Approximate values from a learned model for possibly hypothetical materials.

tetragonal Rh1 Ru5 Si4 [P4/mmm, no. 123]; ML-r2SCAN; Debye temperature: 498 K
orthorhombic Co1 Ga4 La2 Rh1 [Amm2, no. 38]; ML-r2SCAN; lowest plasmon energy: 13.6 eV
monoclinic Ag2 Ga4 Nb3 [C2, no. 5]; ML-r2SCAN; elastic constant C<sub>66</sub>: 77.0 GPa
RbUI4 [C2/m]; ML-r2SCAN+rVV10; predicted band gap with SOC: 0.62 eV